Estimates from a network trained on simulations for known or invented materials (not calculations):

Q: What does an ML model of a dielectric-dependent hybrid+SOC give for Ba0.5Pb0.5Hf0.5Ti0.5O3/Ba0.5Pb0.5TiO3 on K0.5Na0.5TaO3(001) (remark: this method failed a lab check)?
A: The Ev(Ba0.5Pb0.5Hf0.5Ti0.5O3) - Ev(Ba0.5Pb0.5TiO3) is -0.2 eV.

Q: What does ML-r²SCAN give for Ni alloyed with Be (T = 500 K)?
A: The free energy change per solute atom on segregation from the bulk to grain boundaries is -0.4 eV.

Task: estimate the ML-r2SCAN+U+rVV10 and HSE06 result for monoclinic Ag(SO4)2 in C2/m, no. 12.
Answer: high-frequency dielectric constant 4.2

Task: estimate the ML-r2SCAN+D3 result for amorphous Ge40Sb8Se52 (remark: a learned potential made the glass).
Answer: estimated Eg excluding tail states 1.5 eV

Q: What does ML-r2SCAN+rVV10 give for a (0001)-oriented surface of rhombohedral Tl2Sn2Ge3 in R-3m, no. 166?
A: The electron work function is 4.0 eV.

Q: What does ML-r²SCAN give for a (0001)-oriented surface of trigonal Pt2In2Te5 in P-3m1, no. 164?
A: The electron work function is 4.6 eV.

Q: What does ML-r2SCAN on a learned potential's paths give for La diffusing interstitially in rhombohedral La3Ir2 in R-3, no. 148 (path: the easiest)?
A: The migration energy barrier is 0.5 eV.

Task: estimate the ML-DD-RSH-CAM with spin-orbit coupling result for tetragonal Pd3SnO8 in I41md, no. 109.
Answer: estimated electronic band gap 2.3 eV

Q: What does ML-HSE06 give for a (110)-oriented surface of tetragonal ordered Mg0.5Zn0.5Te in I-42d, no. 122 (from the bulk band edges)?
A: The ionization energy is 6.0 eV.

Q: What does ML-r²SCAN give for rhombohedral ordered Al0.8In1.2O3 in R3, no. 146?
A: The static k value is 12.

Task: estimate the ML-r2SCAN with HSE06 band edges result for a La monovacancy in orthorhombic BaLaCuS3 in Cmcm, no. 63 (in the growth regime where the defect forms most readily) (remark: further charges may be stable).
Answer: formation energy ΔEf with the Fermi level at the center of the bandgap 1.6 eV

Q: What does ML-r²SCAN give for Zr2NiAs in P21/m?
A: The intraband plasma frequency is 3.1 eV.